According to ML-r2SCAN, averaged at 300 K, over all directions, Ca2 Ge1 O6 Ti1 (space group No. 2) has a mean hole mass of 2.58 mₑ.
At the ML-r²SCAN level, Au2 O16 Se4 Sr1 (space group No. 12) shows a hole mass of 6.3 m_e.
At the ML-r2SCAN, averaged at 300 K, over all directions level, In1 Li1 Te4 Zn2 (space group No. 63) shows a mean hole mass of 0.65 mₑ.
According to ML-r2SCAN+rVV10, C8H9BCuF6N4 (space group No. 125) has a hole mass of 6.4 m_e.
At the ML-r2SCAN+rVV10 level, C11H10F2O2 (space group No. 2) shows a hole mass of 10.2 m_e.
At the ML-r2SCAN+rVV10 level, LiCeScS4 (space group P213) shows a hole mass of 1.75 m_e.
According to ML-r²SCAN, La15 N25 S10 Ta6 V4 (space group No. 139) has a hole mass of 1.22 m_e.
According to ML-r2SCAN+U, Cs3 Mo4 O16 Tl3 (space group No. 1) has a hole mass of 10.0 m_e.
At the ML-r2SCAN+U level, Ba1 I1 Lu1 O6 (space group No. 149) shows a hole mass of 5.8 m_e.
At the ML-r2SCAN+rVV10 level, BaAg2Pa2S7 (space group I4/mmm) shows a hole mass of 0.69 m_e.
According to ML-r2SCAN+rVV10, C6H10YbN3O11P2 (space group No. 15) has a hole mass of 14.4 m_e.
At the ML-r2SCAN+rVV10 level, C14H14P2Na2O5 (space group No. 7) shows a hole mass of 8.4 m_e.
According to ML-r²SCAN, Ho1 Na2 O8 Rb1 Ta2 (space group No. 19) has a hole mass of 8.9 m_e.
At the ML-r²SCAN level, F1 La4 N1 O8 Si2 (space group No. 4) shows a hole mass of 5.9 m_e.
At the ML-r²SCAN level, Be1 Fr2 H7 K3 (space group No. 1) shows a hole mass of 2.66 m_e.
According to ML-r²SCAN, Mn1 P5 Si1 (space group No. 2) has a hole mass of 1.49 m_e.
At the ML-r²SCAN level, ordered MgTe0.25Se0.75 (space group No. 215) shows a hole mass of 1.26 m_e.
At the ML-r2SCAN+rVV10 level, Cl6 Cu2 Os1 (space group No. 148) shows a hole mass of 3.7 m_e.
According to ML-r2SCAN+U, As5 Cs2 O19 W3 (space group No. 11) has a hole mass of 7.0 m_e.
According to ML-r²SCAN, LiGaAsO5 (space group P2/c) has a hole mass of 6.5 m_e.
According to ML-r2SCAN+rVV10, CsK2BSb2 (space group C2/c) has a hole mass of 1.19 m_e.
According to ML-r2SCAN+U, F4 Mn1 Tl2 (space group No. 139) has a hole mass of 13.9 m_e.
According to ML-r2SCAN+rVV10, Ca8As2S5 (space group C2/m) has a hole mass of 0.78 m_e.
According to ML-r²SCAN, Ca1 Cs1 F2 H1 (space group No. 9) has a hole mass of 6.6 m_e.